Machine-learning estimates for real and hypothetical materials.

Compound; Symmetry; Case; Functional; Remark; Result
Na6WNiAs4; Pnnm; at 300 K; ML-r2SCAN+rVV10; -; isotopically pure lattice thermal conductivity 1.4 W/(m K)
monoclinic Al9O12(AsO4); P21; -; ML-r2SCAN; -; bulk modulus 183 GPa
tetragonal Li2ZnGe4S10; P4/m; Al dopant on a Zn site (Al(Zn)); ML-DD-RSH-CAM; further charges may be stable; transition level above valence band (+1/0) 3.1 eV
Al2BiSb; C2; at 300 K; ML-r2SCAN; -; isotopically pure lattice thermal conductivity 16 W/(m K)
amorphous aluminum boron silicon oxynitride (B/(Al+B+Si) = 0.37, Si/(Al+B+Si) = 0.16, N/(N+O) = 0.95); -; -; ML-r2SCAN with HSE06's shift; "a learned potential made the glass; this method failed a lab check"; predicted Tauc gap 4.3 eV
amorphous Ag46Sb16Se38; -; -; ML-r2SCAN with HSE06's shift; "a learned potential made the glass; this method failed a lab check"; predicted Tauc gap 1.0 eV
Ag2BeSnSe4; P-1; -; ML-r2SCAN; -; electronic permittivity 8
Ni0.9Nb0.05Ta0.05 amorphous alloy; -; -; ML-r2SCAN; "a learned potential made the glass; the modulus is about 15% above a fully relaxed glass's"; Young's modulus 134 GPa
junction between In0.0625Al0.9375As0.3125Sb0.6875 and In0.8125Ga0.1875P, strained to In0.125Al0.875As (001); -; -; ML-HSE06+SOC; this method failed a lab check; hole barrier from the first layer into the second 0.8 eV
monoclinic CeCuSe2; P21/c; -; ML-r2SCAN; -; energy of formation -1.5 eV/atom
monoclinic Ba3Eu3Ga2Ir4; P21/c; -; ML-r2SCAN; -; plasma frequency 1.3 eV
tetragonal FePt (100) deposited on cubic InSb (110); -; -; ML-r2SCAN+rVV10; this method failed a lab check; work of separation 2.4 J/m²
monoclinic ordered Rb0.5Li0.5ReO4; C2/m; Re antisite on the Li site (Re(Li)), growth conditions most conducive to defect formation; ML-r2SCAN with HSE06 band edges; further charges may be stable; formation energy with Fermi level in mid gap 2.0 eV
SnGe2O6; C2/c; interstitial Sr; an ML model of the study of a defect (r2SCAN, against HSE06's band edges); further charges may be stable; defect's formation energy in mid-gap, under the growth that favours it -0.4 eV
Sr2ZnSnO6; C2/m; (31-1) surface; ML-r2SCAN; -; surface energy 0.9 J/m2
junction between GaAs and In0.5Al0.5As, strained to GaAs (001); -; -; ML-HSE06+SOC; this method failed a lab check; hole barrier from the first layer into the second 0.1 eV
monoclinic CdAl4As4Se; C2; -; ML-DD-RSH-CAM with spin-orbit coupling; -; predicted band gap 2.5 eV
monoclinic Cs2KHoF6; P21/c; neutral F monovacancy (V(F)), F-rich; ML-r2SCAN; -; defect formation energy 6.7 eV
As-doped Ni at 600 K; -; -; ML-r2SCAN; -; free energy of segregation to grain boundaries -0.6 eV
tetragonal Ra3Sn2O5S2; I4/mmm; -; ML-r2SCAN+rVV10; -; hole mass 1.3 m_e
Ba15Sr5Si6Ge2N24; P-1; (1-10) surface; ML-r2SCAN; -; ionization energy 1.8 eV
Pt (111)/C-ended antiperovskite-type Ti3AlC (111) stack; -; -; ML-r2SCAN+rVV10; this method failed a lab check; work of separation 5.2 J/m²
SrZn2; Imma; Zn migration by the vacancy mechanism, path: the easiest; ML-r2SCAN on a learned potential's paths; -; migration barrier 0.7 eV
monoclinic HfAu4Zn; C2/m; -; ML-r2SCAN+rVV10; -; bulk modulus 160 GPa